Estimated by a model fitted to DFT

Migration of interstitial hafnium in InGaAs2 in P-4m2 (ordered zinc-blende, charge +2) was studied in ML-r2SCAN, where its energy barrier for diffusion (excluding formation) equals 1.2 eV.

One Si atom in place of a host Al atom paired with Sn at a site normally held by Al at nearest-neighbour distance in θ-Al2O3 in C2/m was studied in ML-estimated HSE06 (remark: shallow levels aren't counted), where its 0/-2 level relative to the VBM equals 6.3 eV.